# Values estimated by a neural network for known or invented materials

Tl(0001)/TiO2-ended cubic perovskite-structured BaTiO3(001)
functional: ML-r2SCAN+rVV10
remark: this method failed a lab check
interfacial cleavage energy: 0.7 J m-2

Cu(001)/fluorite-structured BaF2(110)
functional: ML-r2SCAN+rVV10
remark: this method failed a lab check
interfacial cleavage energy: 0.4 J m-2

Pd(001) on Ta-ended Ta2N(0001) (ε-Fe2N structure)
functional: ML-r2SCAN+rVV10
remark: this method failed a lab check
interfacial cleavage energy: 5.8 J m-2

CuZn(110)/Co2Si-structured Ni2Si(210)
functional: ML-r2SCAN+rVV10
remark: this method failed a lab check
interfacial cleavage energy: 3.2 J m-2

Co(0001)/rock salt-structured SrO(001)
functional: ML-r2SCAN+rVV10
remark: this method failed a lab check
interfacial cleavage energy: 1.0 J m-2

Re(0001) on SiO2(110) (rutile structure)
functional: ML-r2SCAN+rVV10
remark: this method failed a lab check
interfacial cleavage energy: 1.3 J m-2

Pt3Sn(111) on HfO2(100) (polar orthorhombic hafnia structure)
functional: ML-r2SCAN+rVV10
remark: this method failed a lab check
interfacial cleavage energy: 1.0 J m-2

Pb(111)/delafossite-structured CuAlO2(01−12)
functional: ML-r2SCAN+rVV10
remark: this method failed a lab check
interfacial cleavage energy: 0.6 J m-2